Learned estimates of DFT results for known or invented materials (not first-principles results)

Compound; Method; Remark; Electron barrier from the first layer into the second [eV]
GaAs0.6875Sb0.3125/In0.4375Al0.5Ga0.0625As0.1875Sb0.8125 on InP(001); ML-HSE06 with spin–orbit coupling; this method failed a lab check; 0.51
In0.1875Ga0.8125As0.3125Sb0.6875/GaAs0.125Sb0.875 on GaSb(001); ML-HSE06 with spin–orbit coupling; this method failed a lab check; 0.21